Properties predicted by machine learning for real and hypothetical materials (not simulated directly):

When CuSe3SrY (Cmcm, No. 63) is calculated with ML-HSE06 with spin-orbit coupling where it matters, averaged at 300 K, the mean hole mass in HSE06 is 0.78 mₑ.

When CrInSe2 (Pc, No. 7) is calculated with ML-DFT (r2SCAN), the electronic permittivity by r2SCAN is 13.3.

When the AlxGa1−xN (x = 0.3125)/ZnO heterojunction, pseudomorphic on Al0.875Ga0.125N(0001) is calculated with ML-HSE06 + SOC (remark: this method failed a lab check), the hole barrier from the first layer into the second is -0.38 eV.

We ran ML-r2SCAN+rVV10 on HfZrCl8 (I-4m2) and found that its shear modulus is 12.5 GPa.

When amorphous As20Sb47Te33 is calculated with ML-r2SCAN+rVV10 (remark: a learned potential made the glass), the formation energy is 0.07 eV/atom.

We ran ML-r2SCAN+rVV10 on amorphous Si0.36H0.3B0.2N0.14 (mass density 1.911 g cm⁻³) (remark: a learned potential made the glass) and found that its Young's modulus is 76 GPa.

When the (001) facet of AlBa8CoIn10Mn2 (P4mm, No. 99) is calculated with ML-DFT (r2SCAN), the adsorption energy of CO by r2SCAN is -1.18 eV.

We ran ML-HSE06 + SOC on GaAs/GaAs0.8125P0.1875 on In0.3125Ga0.6875As0.9375P0.0625(001) (remark: this method failed a lab check) and found that its electron barrier from the first layer into the second is 0.10 eV.

We ran ML-DFT (r2SCAN) on the (010) facet of CGd3O2 (Immm, No. 71) and found that its work function is 2.17 eV.

When As3Cs2Mn3O12 (C2/c, No. 15) is calculated with ML-r2SCAN+U, the formation energy is -1.87 eV/atom.

When Br5Fr2Li3 (P3, No. 143) is calculated with ML-r2SCAN+rVV10 and HSE06, the static dielectric constant is 6.8.

We ran ML-DFT (r2SCAN) on amorphous Si32La25Hf23Zr20 oxide (remark: a learned potential made the glass) and found that its static dielectric constant is 15.5.

When the (212) facet of BiMnPd5 (P4/mmm, No. 123) is calculated with ML-RPBE, the adsorption energy of N by RPBE is 0.95 eV.

When a Pt3Sn/AlGaN2(10-10) Schottky junction is calculated with ML-DFT (r2SCAN), the interface energy is 1.51 J/m².

We ran ML-r2SCAN+rVV10 on C10H12CuN2O8S2 (P21/c, No. 14) and found that its bulk modulus is 22.2 GPa.

We ran ML-r2SCAN+rVV10 on a NiAl(110) contact to ML WS2 and found that its unrelaxed work of separation is 0.58 J/m².

We ran ML-r2SCAN with HSE06 band edges on Mg on Sr's site in SrCuTiSe3 (P21/m) (remark: further charges may be stable) and found that its transition level above valence band (0/-1) is 1.26 eV.

When an interstitial francium atom in As8B48Ni (Cm, No. 8) is calculated with an ML model of the study of a defect (r2SCAN, against HSE06's band edges) (remark: further charges may be stable), the defect's formation energy in mid-gap, under the growth that favours it is 7.52 eV.

When the BaxSr1−xHfO3 (x = 0.5)/BaZrO3 heterojunction, pseudomorphic on KTa0.5Sb0.5O3(001) is calculated with an ML model of a dielectric-dependent hybrid + SOC (remark: this method failed a lab check), the hole barrier from the first layer into the second is -0.03 eV.

We ran ML-hybrid DFT (HSE06) on La2N8Si2Sr5 (Pbcn, No. 60) and found that its electronic permittivity is 5.46.

We ran ML-r2SCAN+rVV10 on amorphous Si0.88Al0.09B0.03O1.94 (remark: a learned potential made the glass) and found that its Young's modulus is 69 GPa.

We ran ML-r2SCAN+U on BaCr(SiO4)2 (C2) (at 300 K) and found that its isotopically pure lattice thermal conductivity is 1.61 W/(m K).

We ran ML-r2SCAN with HSE06 band edges on a magnesium dopant on an aluminum site in Al2B2O7Sr (R32, No. 155) (remark: further charges may be stable) and found that its transition level above valence band (0/-1) is 2.14 eV.

When Sr5In5O14 (R-3m) is calculated with ML-r2SCAN+rVV10, the estimated band gap is 0.00 eV.